ML-r2SCAN with HSE06 band edges predicts that a germanium dopant on an antimony site in monoclinic LaSbO4 [No. 14] (in the growth environment that most promotes this defect) (remark: further charges may be stable) has a ΔHf (EF = E_VBM + Eg/2) of 1.2 eV. ML-PBEsol gives W2Mo5 [R-3m] a shear modulus of elasticity of 136 GPa.